Machine-learning estimates, not calculations

Crystal & Symmetry & Case & Functional & Remark & Result \\
\hline
monoclinic HfO2 & P21/c & nearest-neighbor pair of tin replacing a hafnium atom and an As_O substitution & ML-predicted HSE06 & shallow levels aren't counted & -1/-3 level, VBM-referenced 4.9 eV \\
4H-SiC & - & Si at a C site next to a V_C vacancy & estimated HSE06 & shallow levels aren't counted & transition level for 0/-1 relative to the VBM 2.55 eV \\